Compound & Method & Remark & Work of separation [J/m²] \\
\hline
tetragonal Ba₄As₂O(001)/kesterite Cu₂ZnSnS₄(001) & ML-r2SCAN+rVV10 & this method failed a lab check & 1.46 \\
rhombohedral Ni₃C(112̄3)/orthorhombic Co₂Si(100) & ML-r2SCAN+rVV10 & this method failed a lab check & 4.86 \\
cubic NiAl(110)/SiC(111)B (F4̄3m) & ML-r2SCAN+rVV10 & this method failed a lab check & 3.23 \\
trirutile MgSb₂O₆(100)/orthorhombic Ag₂GeO₃(010) & ML-r2SCAN+rVV10 & this method failed a lab check & 1.60 \\
P6/mmm TaB2(10-11) on Cmcm NiB(010), fit 3 & ML-r2SCAN+rVV10 & this method failed a lab check & 2.81 \\
Fm-3m RbH(110) on P-3m1 ZrS2(0001) & ML-r2SCAN+rVV10 & this method failed a lab check & 0.34 \\
monoclinic Pt₆Si₅(001)/Pu2C3-type Y₂C₃(110), fit 2 & ML-r2SCAN+rVV10 & this method failed a lab check & 3.03 \\
orthorhombic W₂C(101)/β-TeO₃(101̄1) & ML-r2SCAN+rVV10 & this method failed a lab check & 5.45 \\
cubic Ba₃SnO(100)/hexagonal WC(112̄0), fit 3 & ML-r2SCAN+rVV10 & this method failed a lab check & 2.24 \\
P63/mmc Co(0001) on F-43m InP(111)A, fit 3 & ML-r2SCAN+rVV10 & this method failed a lab check & 2.42 \\
C2/m TaAs2(20-1) on Pm-3m SrZrO3(110) & ML-r2SCAN+rVV10 & this method failed a lab check & 1.16 \\
cubic ScAl₃(100)/tetragonal Ba₂HfS₄(110) & ML-r2SCAN+rVV10 & this method failed a lab check & 1.09 \\
cubic TmAu(110)/monoclinic LaNbO₄(110) & ML-r2SCAN+rVV10 & this method failed a lab check & 1.45 \\
orthorhombic SrCO₃(001)/rhombohedral AlF₃(011̄2) & ML-r2SCAN+rVV10 & this method failed a lab check & 0.57 \\
hexagonal Hf₅Ge₃(101̄0)/cubic GaN(110) & ML-r2SCAN+rVV10 & this method failed a lab check & 3.39 \\
orthorhombic Co₂Si(101)/CsCl-type NdZn(110) & ML-r2SCAN+rVV10 & this method failed a lab check & 3.49 \\
tetragonal Ta₅Si₃(110)/monoclinic Nb₂O₅(100) & ML-r2SCAN+rVV10 & this method failed a lab check & 2.97 \\
I41/amd TiO2(101) on C2/m MnPS3(001) & ML-r2SCAN+rVV10 & this method failed a lab check & 0.28 \\
orthorhombic Pt₂Ge₃(100)/cubic CaO(100) & ML-r2SCAN+rVV10 & this method failed a lab check & 1.12 \\
P42/mnm RuO2(100) on Pbam Bi2Al4O9(010) & ML-r2SCAN+rVV10 & this method failed a lab check & 0.44 \\
Fm-3m Co(100) on Fm-3m NaCl(100) & ML-r2SCAN+rVV10 & this method failed a lab check & 0.47 \\
cubic BeSe(110)/rhombohedral BaGeF₆(101̄0) & ML-r2SCAN+rVV10 & this method failed a lab check & 0.43 \\
P4/mmm MnPt(110) on F-43m BN(100) & ML-r2SCAN+rVV10 & this method failed a lab check & 2.99 \\
Fm-3m NiSi2(110) on Pnma Fe3C(010) & ML-r2SCAN+rVV10 & this method failed a lab check & 3.71 \\